Approximate values from a learned model for materials that may not exist (not calculations)

When a (100) slab of orthorhombic In5Ga2Sn (Fmmm) is calculated with ML-r2SCAN meta-GGA, the adsorption energy E_ads of F at the r2SCAN level is -0.57 eV.
We ran ML-RPBE on a (001) slab of tetragonal MnAu3 (I4/mmm) and found that its ΔE_CO* (RPBE) is -0.30 eV.
When the (201) surface of Y6GeP2S3 (C2/m) is calculated with ML-RPBE, the DFT-RPBE adsorption energy E_ads of O is -1.03 eV.
We ran an ML model of the study of adsorption in HSE06+D4 (starting from r²SCAN's structures) on the (001) surface of Ni4GeSi (P21/m) and found that its OH adsorption energy (HSE06+D4) is -0.17 eV.
We ran ML-RPBE on the (111) surface of V2CoNi9 (P4/mmm) and found that its ΔE_OH* (RPBE) is -0.83 eV.
When a (0001) slab of hexagonal ZrAuGa4 (P6/mmm) is calculated with ML-RPBE, the ΔE_OH* (RPBE) is 0.22 eV.
We ran an ML model of the study of adsorption in HSE06 (starting from r²SCAN's structures) on a (001) slab of orthorhombic NbVN2 (Pnma) and found that its CH3 adsorption energy (HSE06) is 0.23 eV.
When the (100) surface of Au5ZnAl6 (Immm) is calculated with ML-RPBE, the DFT-RPBE adsorption energy E_ads of S is -1.17 eV.
We ran ML-RPBE on a (100) slab of tetragonal ScPd5As (P4/mmm) and found that its ΔE_CH3* (RPBE) is 0.71 eV.
We ran ML-r2SCAN meta-GGA on a (001) slab of tetragonal TiIn8GeSe2 (P4/nmm) and found that its adsorption energy E_ads of F at the r2SCAN level is -0.52 eV.
We ran ML-RPBE on a (010) slab of monoclinic Na3GeSe3 (P21/c) and found that its DFT-RPBE adsorption energy E_ads of H is 1.15 eV.
We ran ML-RPBE on a (10-12) slab of hexagonal Ti3B4C (P63/mmc) and found that its DFT-RPBE adsorption energy E_ads of H is -0.91 eV.